crystal & functional & remark & result \\
\hline
amorphous silicon aluminum yttrium oxide (Al/(Si+Al+Y) = 0.2, Y/(Si+Al+Y) = 0.16) & ML-HSE & a learned potential made the glass & estimated E$_g$ (with band tails) 5.85 eV \\
amorphous S-Sb (31 at.% Sb, balance S) & ML-HSE & a learned potential made the glass & estimated band gap (tail states excluded) 1.94 eV \\